# Learned estimates of DFT results for real and hypothetical materials (not calculations)

We ran ML-r2SCAN+rVV10 with HSE06 band edges on monolayer ZrSe3 on TiSe2 (remark: this method failed a lab check) and found that its n-type barrier height is 0.81 eV.
When the Ca2N/InSe monolayer junction is calculated with ML-r2SCAN+rVV10 with HSE06 band edges (remark: this method failed a lab check), the n-type barrier height is 0.37 eV.
When the Nb2CS2/SnS monolayer junction is calculated with ML-r2SCAN+rVV10 with HSE06 band edges (remark: this method failed a lab check), the n-type barrier height is 1.90 eV.
When the Rh(110)/PtTe2 monolayer junction is calculated with ML-r2SCAN+rVV10 with HSE06 band edges (remark: this method failed a lab check), the n-type barrier height is 1.03 eV.